ML estimates for known or invented materials

Q: What does ML-r2SCAN+rVV10 with HSE06 band edges give for the Cd(0001)/Sr<sub>2</sub>TiO<sub>4</sub>(001) interface?
A: The electron barrier height is 0.87 eV.

Q: What does ML-r2SCAN give for O<sub>8</sub>SnSr<sub>2</sub>Zn<sub>4</sub> (space group P2/c, No. 13) (remark: without LO-TO splitting)?
A: The top zone-centre optical mode is 660 1/cm.

Q: What does ML-HSE06 with spin–orbit coupling give for the ZnO/In<sub>0.3125</sub>Al<sub>0.4375</sub>Ga<sub>0.25</sub>N heterojunction on GaN(10−10) (remark: this method failed a lab check)?
A: The conduction-band edge of In<sub>0.3125</sub>Al<sub>0.4375</sub>Ga<sub>0.25</sub>N above that of ZnO is 0.00 eV.

Q: What does an ML model of a dielectric-dependent hybrid with spin–orbit coupling give for the SrHfO<sub>3</sub>/Ba<sub>x</sub>Ca<sub>1−x</sub>HfO<sub>3</sub> (x = 0.5) heterojunction on SrTiO<sub>3</sub>(001) (remark: this method failed a lab check)?
A: The valence-band edge of SrHfO<sub>3</sub> above that of Ba<sub>0.5</sub>Ca<sub>0.5</sub>HfO<sub>3</sub> is 0.00 eV.

Task: estimate the ML-HSE06 with spin–orbit coupling result for Si0.34375Ge0.65625/Si0.21875Ge0.65625Sn0.125 on ZnSe(110) (remark: this method failed a lab check).
Answer: valence-band edge of Si<sub>0.34375</sub>Ge<sub>0.65625</sub> above that of Si<sub>0.21875</sub>Ge<sub>0.65625</sub>Sn<sub>0.125</sub> -0.32 eV

Task: estimate the ML model of the study of adsorption in HSE06+D4 (starting from r2SCAN+rVV10's structures) result for the (10-1) face of Ni<sub>2</sub>ThZr<sub>5</sub> (space group P2<sub>1</sub>/m, No. 11).
Answer: HSE06+D4 adsorption energy of hydrogen -1.18 eV

Task: estimate the ML-r2SCAN+rVV10 with HSE06 band edges result for tetragonal Hf<sub>3</sub>Si<sub>2</sub>(100)/cubic InP(110) (remark: this method failed a lab check).
Answer: electron barrier height 0.47 eV

Task: estimate the ML-r2SCAN+U result for the (100) face of HfO<sub>6</sub>V<sub>2</sub> (space group C2/m, No. 12) (from the bulk band edges).
Answer: ionization potential 6.06 eV

Q: What does ML-HSE06 give for FeNiO<sub>6</sub>ScW (space group P3, No. 143)?
A: The optical permittivity ε<sub>opt</sub> is 5.10.

Q: What does ML-r2SCAN+rVV10 with HSE06 band edges give for N on Te's site in InSiTe3 (space group C2/m) (remark: further charges may be stable)?
A: The (0/−1) acceptor level above the valence band is 0.08 eV.

Q: What does ML-r2SCANh give for Mo<sub>2</sub>N<sub>6</sub>NdPr (space group Pc, No. 7)?
A: The static dielectric constant κ is 47.4.

Task: estimate the ML-r2SCAN+rVV10 result for amorphous Si17Ge15Te34S34 (remark: a learned potential made the glass).
Answer: Young's modulus 16.7 GPa